A fitted model's guesses for materials that may not exist:

Pb(001) on S-ended Ti2SC(0001) (211 MAX structure)
functional: ML-r2SCAN+rVV10
remark: this method failed a lab check
interfacial cleavage energy: 1.0 J/m2

Pb(001) coating on YAlO3(001)
functional: ML-r2SCAN+rVV10
remark: this method failed a lab check
interfacial cleavage energy: 0.5 J/m2

Tl(0001) coating on ZrSi(111)
functional: ML-r2SCAN+rVV10
remark: this method failed a lab check
interfacial cleavage energy: 1.3 J/m2

CuPd(110) coating on Ta3N5(011)
functional: ML-r2SCAN+rVV10
remark: this method failed a lab check
interfacial cleavage energy: 1.7 J/m2

La(111) coating on anatase-type TiO2(001)
functional: ML-r2SCAN+rVV10
remark: this method failed a lab check
interfacial cleavage energy: 2.5 J/m2

CoAl(110) on LiGaO2(010) (β-NaFeO2 structure)
functional: ML-r2SCAN+rVV10
remark: this method failed a lab check
interfacial cleavage energy: 1.5 J/m2

Mo(110) coating on LaScO3(001)
functional: ML-r2SCAN+rVV10
remark: this method failed a lab check
interfacial cleavage energy: 2.0 J/m2

In(101) coating on W2C(111)
functional: ML-r2SCAN+rVV10
remark: this method failed a lab check
interfacial cleavage energy: 2.4 J/m2

Au(001) on Ni2B(112) (CuAl2 structure)
functional: ML-r2SCAN+rVV10
remark: this method failed a lab check
interfacial cleavage energy: 3.0 J/m2

TiAl(101) coating on Mo2N(001)
functional: ML-r2SCAN+rVV10
remark: this method failed a lab check
interfacial cleavage energy: 3.7 J/m2

RuAl(110) coating on corundum-type Ga2O3(11−20)
functional: ML-r2SCAN+rVV10
remark: this method failed a lab check
interfacial cleavage energy: 2.0 J/m2

TiAl(101) coating on RuSi(110)
functional: ML-r2SCAN+rVV10
remark: this method failed a lab check
interfacial cleavage energy: 3.7 J/m2